Task: estimate the ML-r2SCAN+U result for Fe7Ge4In2O21Ta2 in P2_1/c, monoclinic.
Answer: shear modulus μ 47.5 GPa

Q: What does ML-r2SCAN+rVV10 give for As4Er3Ga9 in C2/m, monoclinic?
A: The shear modulus μ is 41.7 GPa.

Task: estimate the ML-r2SCAN result for Hf2Os3V in P-3m1, trigonal.
Answer: shear modulus μ 122 GPa

Task: estimate the ML-r2SCAN result for MgSc3 in Immm, orthorhombic.
Answer: shear modulus μ 31.7 GPa